Predictions of a model fitted to DFT for real and hypothetical materials

Within ML-r²SCAN with HSE06 band edges, Ga vacancy in Sr2Ga2SnO7 (R3c) (in the growth that favours it most) (remark: further charges may be stable) is found to have a formation energy with Fermi level in mid gap of 4.35 eV. Within an ML model of the study of a defect (r²SCAN, against HSE06's band edges), a silicon-on-aluminum substitution in AlNbO<sub>4</sub> (C2/m, No. 12) (remark: further charges may be stable) is found to have a defect's formation energy in mid-gap, under the growth that favours it of -0.56 eV. A bismuth-on-tellurium substitution in AgZnGaTe<sub>3</sub> (Cm, No. 8) (defect formation energy minimized over growth conditions) was studied in ML-r²SCAN+rVV10 with HSE06 band edges (remark: further charges may be stable), where its formation energy with Fermi level in mid gap equals 0.88 eV. Within ML-r²SCAN with HSE06 band edges, a chlorine-on-oxygen substitution in NbVO<sub>5</sub> (P2<sub>1</sub>/c, No. 14) (defect formation energy minimized over growth conditions) (remark: further charges may be stable) is found to have a formation energy with Fermi level in mid gap of -0.11 eV.